Calculated results with some random noise added

* theta-Al2O3, complex of fluorine substituting for oxygen and a missing oxygen atom: approximate HSE06 binding energy (positive if they attract) (F_O(-1) + v_O(0) → F_O–v_O(-1)) 0.64 eV
* silicon, Au_Si-Ga_Si pair: approximate HSE06 (-1/-2) level measured from the valence band maximum 0.73 eV
* cubic BAs [F-43m], V_As-V_B pair: approximate HSE06 (remark: v_As–v_B can rearrange into a lower defect; v_As(0) can rearrange into a lower defect) binding energy for all-neutral constituents 2.23 eV
* GeO2 [P42/mnm], carbon hopping via vacancies, rutile, on O's site, paired with a vacancy of O, charge 0, unpaired electrons: 2: approximate HSE06 (remark: In HSE06 the form with 0 unpaired electrons is 0.08 eV lower, and its own barrier is 2.84 eV) migration barrier (in all three dimensions) 2.45 eV
* 4H-SiC, Be_Si-F_C complex: approximate HSE06 neutral complex dissociation energy 6.74 eV
* ZnS [F-43m], -1 state of Al_Zn + V_Zn complex, zinc-blende: approximate r2SCAN hopping barrier for long-range diffusion (in all three dimensions) 1.34 eV
* monoclinic HfO2, Si on the Hf sublattice in the first coordination shell of one N atom in place of a host O atom: approximate HSE06 (remark: N_O–Si_Hf(+4) has rearranged away from the named sites) +4/+3 charge-state transition energy above the VBM 0.97 eV
* crystalline InGaZnO4, with Ga and Zn ordered in rows, F_i defect as a nearest neighbour of Mg occupying one Zn site: approximate HSE06 (remark: Mg_Zn–F_i can rearrange into a lower defect) 0/-1 level relative to the VBM 0.85 eV